Formula & Space group & Method & Lowest plasma frequency ωp [eV] \\
\hline
Ca2Au4GeMg3 & P-4m2 & ML-r²SCAN & 3.06 \\